Estimates, from a fitted model

Columns: ML-estimated melting temperature [K]; ML-estimated volume per atom [Å³]; ML-estimated Young modulus [gigapascals]; ML-estimated bulk modulus K [GPa]; ML-estimated total thermal conductivity [W m⁻¹ K⁻¹]
RuC | 2108 9.85 399 314 73
ZnN2 | 1004 12.82 99 80 7.4
CuIn2 | 692 19.85 74 73 110
MnSb12O20 | 979 16.24 57 39.3 1.9
MgBrI | 907 31.0 25.7 18.8 1.4
NaLi2AlF6 | 1045 10.44 84 58 3.0
KTaS3 | 1248 23.9 45.7 34.2 1.2
Sr4Ge2Pd3S14 | 1198 23.1 53 43.2 1.5
Pr26Ru8Sn9 | 1246 28.3 65 55 0.8
CaNiC2 | 1529 12.94 143 106 9
KMgBr3 | 790 29.1 27.7 20.7 0.8
HfTl4AgSbS6 | 958 25.2 39.8 31.8 0.36
PbBr0.05I1.95 (P-3m1) | 683 41.8 18.2 14.7 0.58
Tl3AsO3 | 678 20.4 23.1 25.5 0.77
HfCoGa | 1676 15.39 194 151 7.3
Cs2NdZn8P7 | 1418 21.8 76 49.7 1.4